Au<sub>3</sub>Cu<sub>2</sub>Mo<sub>4</sub>Nb<sub>7</sub> [P1, No. 1] by ML-r²SCAN => absorption cross section per unit volume of a small sphere in water from 400 to 700 nm 10.2 μm²/μm³
DyCuIn [P-62m] by ML-r²SCAN => absorption cross section per unit volume of a small sphere in water from 400 to 700 nm 15.9 μm²/μm³
BiFe<sub>2</sub>Te [I4/mmm, No. 139] by ML-r²SCAN => absorption cross section per unit volume of a small sphere in water from 400 to 700 nm 14.9 μm²/μm³
AgGa<sub>4</sub>Ru<sub>3</sub>Y<sub>2</sub> [P-4m2, No. 115] by ML-r²SCAN => absorption cross section per unit volume of a small sphere in water from 400 to 700 nm 18.6 μm²/μm³
Ge<sub>6</sub>NbZr<sub>2</sub> [C222, No. 21] by ML-r²SCAN => absorption cross section per unit volume of a small sphere in water from 400 to 700 nm 9.4 μm²/μm³
AuPd<sub>4</sub>Ti<sub>4</sub> [Immm, No. 71] by ML-r²SCAN => absorption cross section per unit volume of a small sphere in water from 400 to 700 nm 13.2 μm²/μm³
B<sub>10</sub>Fe<sub>2</sub>Hf<sub>5</sub>IrPb<sub>2</sub> [C2/m, No. 12] by ML-r²SCAN => absorption cross section per unit volume of a small sphere in water from 400 to 700 nm 12.3 μm²/μm³
Sr34GeSb7S7N2 [C2] by ML-r2SCAN+rVV10 => absorption cross section per unit volume of a small sphere in water from 400 to 700 nm 13.4 μm²/μm³
Ge<sub>11</sub>Ti<sub>21</sub> [Amm2, No. 38] by ML-r²SCAN => absorption cross section per unit volume of a small sphere in water from 400 to 700 nm 14.8 μm²/μm³
Cu<sub>2</sub>ErGaSc<sub>4</sub> [R-3m, No. 166] by ML-r²SCAN => absorption cross section per unit volume of a small sphere in water from 400 to 700 nm 20.4 μm²/μm³
Ge<sub>6</sub>Mn<sub>2</sub>Rh [Pbam, No. 55] by ML-r²SCAN => absorption cross section per unit volume of a small sphere in water from 400 to 700 nm 10.1 μm²/μm³
Pt<sub>2</sub>RhS<sub>4</sub> [P-1, No. 2] by ML-r²SCAN => absorption cross section per unit volume of a small sphere in water from 400 to 700 nm 12.5 μm²/μm³
Sc4AgZn3 [R-3m] by ML-r²SCAN => absorption cross section per unit volume of a small sphere in water from 400 to 700 nm 18.8 μm²/μm³
N<sub>4</sub>Ti<sub>3</sub>W [Pm-3m, No. 221] by ML-r²SCAN => absorption cross section per unit volume of a small sphere in water from 400 to 700 nm 40.3 μm²/μm³
BCuInRh [Pmmm, No. 47] by ML-r²SCAN => absorption cross section per unit volume of a small sphere in water from 400 to 700 nm 15.9 μm²/μm³
Sr2Y5Sn [Cmcm] by ML-r²SCAN => absorption cross section per unit volume of a small sphere in water from 400 to 700 nm 24.4 μm²/μm³
Hf<sub>2</sub>Zn [I4/mmm, No. 139] by ML-r²SCAN => absorption cross section per unit volume of a small sphere in water from 400 to 700 nm 11.4 μm²/μm³
RuSi<sub>4</sub>YZr<sub>2</sub> [Pmma, No. 51] by ML-r²SCAN => absorption cross section per unit volume of a small sphere in water from 400 to 700 nm 12.7 μm²/μm³
Ca<sub>3</sub>Mg<sub>3</sub>NiSn<sub>2</sub> [P3, No. 143] by ML-r²SCAN => absorption cross section per unit volume of a small sphere in water from 400 to 700 nm 17.8 μm²/μm³
Mn2C3 [I-43d] by ML-r²SCAN => absorption cross section per unit volume of a small sphere in water from 400 to 700 nm 14.3 μm²/μm³
O<sub>12</sub>Pd<sub>7</sub> [I-43m, No. 217] by ML-r2SCAN+U => absorption cross section per unit volume of a small sphere in water from 400 to 700 nm 12.2 μm²/μm³
Ca<sub>2</sub>Ga<sub>3</sub>V<sub>5</sub> [P-4m2, No. 115] by ML-r²SCAN => absorption cross section per unit volume of a small sphere in water from 400 to 700 nm 13.7 μm²/μm³
IrMgRuV [F-43m, No. 216] by ML-r²SCAN => absorption cross section per unit volume of a small sphere in water from 400 to 700 nm 6.73 μm²/μm³
ordered Hf<sub>3</sub>AlSi<sub>1.5</sub>Ge<sub>1.5</sub> [P4mm, No. 99] by ML-r²SCAN => absorption cross section per unit volume of a small sphere in water from 400 to 700 nm 10.9 μm²/μm³
SiTiZr [I4/mmm, No. 139] by ML-r²SCAN => absorption cross section per unit volume of a small sphere in water from 400 to 700 nm 15.4 μm²/μm³
In4SbP3 [Amm2] by ML-r2SCAN+rVV10 => absorption cross section per unit volume of a small sphere in water from 400 to 700 nm 6.91 μm²/μm³
Ca<sub>10</sub>Er<sub>9</sub>Pt<sub>10</sub>Sc<sub>9</sub> [P4/n, No. 85] by ML-r²SCAN => absorption cross section per unit volume of a small sphere in water from 400 to 700 nm 25.9 μm²/μm³
B<sub>2</sub>Co<sub>2</sub>GeMn<sub>5</sub> [P-3m1, No. 164] by ML-r²SCAN => absorption cross section per unit volume of a small sphere in water from 400 to 700 nm 13.6 μm²/μm³
NiTi2S4 [C2/m] by ML-r²SCAN => absorption cross section per unit volume of a small sphere in water from 400 to 700 nm 16.4 μm²/μm³
Au<sub>2</sub>Ca<sub>8</sub>Li [C2/m, No. 12] by ML-r²SCAN => absorption cross section per unit volume of a small sphere in water from 400 to 700 nm 63.0 μm²/μm³
Mn<sub>3</sub>Si<sub>8</sub>Ta<sub>8</sub>V [Imm2, No. 44] by ML-r²SCAN => absorption cross section per unit volume of a small sphere in water from 400 to 700 nm 12.1 μm²/μm³
GeRuSc<sub>4</sub> [Pmmn, No. 59] by ML-r²SCAN => absorption cross section per unit volume of a small sphere in water from 400 to 700 nm 13.1 μm²/μm³